Surrogate-model predictions

crystal, space group, system, functional, remark, result
2H-MoS2, P63/mmc, Hf substituting for Mo next to Ta occupying one Mo site, ML-predicted HSE06, shallow levels aren't counted, transition level for -2/-3 relative to the VBM 1.07 eV
alpha-BeO, -, interstitial H atom paired with one Ga atom in place of a host Be atom at nearest-neighbour distance, ML-predicted HSE06, -, binding energy in the neutral charge state 5.01 eV
β-Ga2O3, -, Mo on the Ga sublattice immediately neighbouring a single Zr atom replacing Ga, ML-estimated HSE06, shallow levels aren't counted, +3/+2 level relative to the VBM 1.7 eV
"zircon, ZrSiO4", -, B at a site normally held by Si next to the Si vacancy, ML-estimated HSE06, -, pair binding energy at total charge -2 0.08 eV
θ-Al2O3, -, interstitial Sb atoms in charge state +1, estimated HSE06, -, energy barrier for diffusion (excluding formation) 0.51 eV
2H-WSe2, P63/mmc, Br_Se substitution next to a vacant Se site, surrogate HSE06, -, binding energy at E_F = the valence band's top 0.09 eV
Y3Al5O12, Ia-3d, "Sn migration by the interstitial mechanism, garnet, charge +2", ML-estimated r2SCAN, -, hopping barrier for long-range diffusion 1.17 eV
"hafnon, HfSiO4", -, 1NN complex of Nb on the Hf sublattice with a single B atom replacing Si, ML-HSE06, -, binding energy in the neutral charge state 3.23 eV
C, Fd-3m, complex of a Be atom at an interstitial site and a F_i interstitial, surrogate HSE06, -, binding energy (positive if they attract) (between neutral defects) 5.37 eV
bixbyite In2O3, -, first-neighbour pair formed by the Co_i defect and a single Ga atom replacing In, surrogate HSE06, shallow levels aren't counted, transition level above valence band (+3/+2) 0.87 eV
ZnTe, F-43m, "vacancy-mediated Sc diffusion, zinc-blende, on Zn's site, paired with a vacancy of Zn, charge -1", estimated r2SCAN, -, migration barrier 1.41 eV
Ge-I, -, Be interstitial beside an Al atom occupying a Ge site, ML-estimated HSE06, -, binding energy (positive if they attract) (Fermi level at mid-gap) 0.87 eV
MgO, Fm-3m, Ti at a site normally held by Mg with a single Ba atom replacing Mg as its nearest neighbour, surrogate HSE06, -, complex binding energy for total charge +2 0.28 eV
o-HfO2, Pca21, P on Hf's site next to Zr on Hf's site, surrogate HSE06, -, binding energy at E_F = the host's own trapped hole's level 0.07 eV
tetragonal GeO2, -, V_O defect and the Lu_Ge substitutional defect on neighbouring sites, ML-HSE06, -, binding energy evaluated at the conduction band's bottom 0.6 eV
hexagonal BN, -, complex of the Sr_B substitutional defect and the In-on-B substitution at nearest-neighbour separation, ML-predicted HSE06, -, binding energy (positive if they attract) (In_B(0) + Sr_B(+1) → In_B–Sr_B(+1)) 1.45 eV